# Output of a DFT surrogate for materials that may not exist (not simulated directly)

Q: What does ML-r²SCAN+rVV10 give for non-crystalline Te-S-Ag-Ba (25 at.% S, 15 at.% Ag and 8 at.% Ba, balance Te) (remark: a learned potential made the glass)?
A: The density (d) is 5.6 g/cm³.

Task: estimate the ML-r²SCAN+rVV10 result for amorphous Al37B34Ca18Si11 oxide (remark: a learned potential made the glass).
Answer: density (d) 2.6 g/cm³

Task: estimate the ML-r²SCAN+rVV10 result for non-crystalline tantalum germanium barium oxide (Ta₀.₇₉Ge₀.₁₁Ba₀.₁O₂.₂₉₅) (remark: a learned potential made the glass).
Answer: density (d) 7.0 g/cm³

Task: estimate the ML-r²SCAN result for amorphous Co82Si9Zr9 (remark: a learned potential made the glass).
Answer: density (d) 8.2 g/cm³

Q: What does ML-r²SCAN+rVV10 give for non-crystalline boron silicon yttrium oxide (Si/(B+Si+Y) = 0.28, Y/(B+Si+Y) = 0.19) (remark: a learned potential made the glass)?
A: The density (d) is 2.8 g/cm³.

Task: estimate the ML-r²SCAN+rVV10 result for non-crystalline SiBAlZrON (24.2 at.% Si, 9.6 at.% B, 6.7 at.% Al, 1.3 at.% Zr, 24.5 at.% O and 33.8 at.% N) (remark: a learned potential made the glass).
Answer: density (d) 2.8 g/cm³

Q: What does ML-r²SCAN give for a-Fe-B-Hf (9 at.% B and 5 at.% Hf, balance Fe) (remark: a learned potential made the glass)?
A: The density (d) is 8.1 g/cm³.

Task: estimate the ML-r²SCAN+rVV10 result for non-crystalline magnesium aluminum oxide (Al/(Mg+Al) = 0.32) (remark: a learned potential made the glass).
Answer: density (d) 3.0 g/cm³